Every entry in this file is a machine-learned estimate of what the listed functional would return, not a calculated or measured result. Some random noise has been added.

ML-estimated HSE06 binding energy (positive if they attract) (between neutral defects) for H incorporated on the O sublattice complexed with an interstitial Mo atom in Cu2O (Pn-3m, #224): 1.1 eV.
Density functional theory with ML-estimated HSE06 puts the complex binding energy (neutral pair from neutral constituents, positive means attraction) for a cobalt interstitial adjacent to an antimony vacancy (Co<sub>i</sub>–V<sub>Sb</sub>) in zinc blende GaSb (F-43m, no. 216) at about 2.38 eV.
ML-estimated HSE06 puts the E_bind (neutral pair from neutral constituents, > 0 is attractive) for the N(S)-Ti(Zn) complex in zinc-blende ZnS (F-43m, no. 216) at about 4.26 eV.
What does ML-estimated HSE06 give for the Eb (energy cost of separating the pair) for neutral defects of a pair made of gallium incorporated on the silicon sublattice and oxygen incorporated on the carbon sublattice (Ga_{Si}–O_{C}) in 4H-SiC (P6₃mc, #186)? about 3.56 eV.
The ML-estimated HSE06 data give the pair dissociation energy (energy needed to split the neutral pair into isolated neutral defects) for a single Cu adatom adjacent to the O_Mo substitutional defect in ML MoTe2 as about 2.17 eV.
System: the Sr_Cu–Nb_i complex in copper oxide (Cu2O) (Pn-3m, no. 224); functional: ML-estimated HSE06; pair binding energy for neutral pair from neutral constituents (energy cost of separating the pair): 1.8 eV.
In the ML-estimated HSE06 description of Cu on In's site next to Si on P's site in zinc-blende InP (F-43m), the pair binding energy (positive = bound) for neutral defects is about 0.3 eV.
With the ML-estimated HSE06 functional, the pairing energy (energy cost of separating the pair) for neutral pair from neutral constituents for copper at an interstitial site complexed with tungsten at the indium position in cubic diindium trioxide works out to -1.1 eV.
The short answer is that the ML-estimated HSE06 defect-defect binding energy for the Co adatom and Re on the Te sublattice on neighbouring sites in ML MoTe2 (remark: all defects neutral) is 1.3 eV.
With the ML-estimated HSE06 functional, the Eb (positive = bound) for neutral defects for the Sb-Ta pair (Sb_Be–Ta_Be) in wurtzite BeO (P63mc) works out to 0.0 eV.
For Mn incorporated on the In sublattice paired with interstitial Ti in indium monophosphide, the ML-estimated HSE06 pair binding energy (neutral pair from neutral constituents, > 0 is attractive) is 1.8 eV.
Q: What is the ML-estimated HSE06 association energy for neutral pair from neutral constituents (positive means attraction) for interstitial Li next to interstitial Pd in monoclinic ZrO2 (P21/c)? A: 0.84 eV.
The ML-estimated HSE06 functional places the association energy (> 0 is attractive) for neutral pair from neutral constituents for the Co–F complex (Co_{i}–F_{P}) in 3C-GaP at about 2.20 eV.
[ML-estimated HSE06] The binding energy (positive if they attract) (between neutral defects) for the F_Sb–Ru_i pair in gallium(III) antimonide-I is about 2.5 eV.
For a Cl–Te defect pair (Cl_O–Te_O) in quartz-type germanium dioxide, the Eb for neutral pair from neutral constituents (positive = bound) expected from ML-estimated HSE06 is -0.1 eV.
